Estimates from a network trained on simulations for known or invented materials:

At the ML-r2SCAN+rVV10 with HSE06 band edges level, a cubic RbCaF$_{3}$(100)/cubic Si(110) junction shows a VBM of the film relative to the substrate of -5.1 eV.

At the ML-r2SCAN+rVV10 with HSE06 band edges level, an orthorhombic Gd$_{3}$GaO$_{6}$(110)/tetragonal BaTiO$_{3}$(110) junction, coincidence cell 3 (remark: 4f levels left out) shows a VBM of the film relative to the substrate of 0.1 eV.